These calculated values have been blurred a little, so none is exact

When a vacancy of Hf next to a vacancy of O in monoclinic HfO2 (space group P21/c) is calculated with approximate HSE06 (remark: the host may rearrange around v_Hf–v_O(+2); a lower state of v_Hf–v_O(+2) may be missing; the host may rearrange around v_Hf–v_O(+1)), the (+2/+1) level relative to the valence band maximum is 0.47 eV.